Surrogate-model predictions

Within ML-estimated r2SCAN+rVV10, P4/mmm CoPt(001) on I-42m Cu2HgGeS4(001) (remark: this method failed a lab check: work of separation) is found to have an interface separation energy of 2.79 J/m².